To the reader: each result here is what a machine-learned model estimates the named functional would give, not a calculation or measurement. Some random noise has been added.

For the nearest-neighbour pair of substitutional N on the O site and the Na_Sc substitutional defect in bixbyite Sc2O3, ML-predicted HSE06 gives the neutral binding energy (referenced to the two isolated neutral defects, positive if pairing is favoured) as 0.67 eV.
The ML-predicted r2SCAN+rVV10 result for the work of separation (relaxed, with the impurity staying on whichever surface gives the lower energy) of the Ir(001)/Pd2Si(10-11) (Fe2P structure) junction incorporating 11.0 atoms of C per square nanometre (remark: this method has passed no lab check, and failed one on pairs that react) is 2.3 J/m2.
Method: ML-predicted HSE06; property: neutral-pair binding energy; structure: a single Al interstitial and interstitial O on neighbouring sites in GaAs (F-43m); value: about 1.7 eV.
Note on a film of Ag(111) on W-ended tungsten carbide-type WC(0001) with B at a dose of 3.9e14 cm^-2 at the interface (remark: not checked against measurements): work of separation with ML-predicted r2SCAN is 2.7 J/m².
Q: What is the ML-predicted HSE06 sequential binding energy (energy with which the preformed neutral cluster holds one further neutral interstitial) for a vacancy whose nearest neighbours include four B in Ge with the Mo interstitial attached? A: 4.0 eV.
If ML-predicted HSE06 is used for Sb on the O sublattice and one Na atom in an interstitial position side by side in ZrSiO4, the resulting pairing energy (isolated neutral defects minus neutral pair, positive if bound) is 3.0 eV.
